formula & space group & functional & remark & result \\
\hline
Ba$_{12}$Sr$_{4}$O$_{15}$F & Im-3m, cubic & ML-HSE06 & - & estimated band-gap energy 0.0 eV \\
Y2Ag3Rh & P4/mmm & ML-r2SCAN & - & bulk modulus B 92 GPa \\
amorphous Lu0.6Zr0.4O1.24N0.31 on 4H-SiC & - & ML-r2SCAN with hybrid band edges & a learned potential made the glass; this method failed a lab check & conduction-band offset (insulator minus the semiconductor) 0.0 eV \\
TaIr on a Ga$_{2}$AsSb(110) substrate & - & ML-r2SCAN & - & interfacial energy 1.0 J/m² \\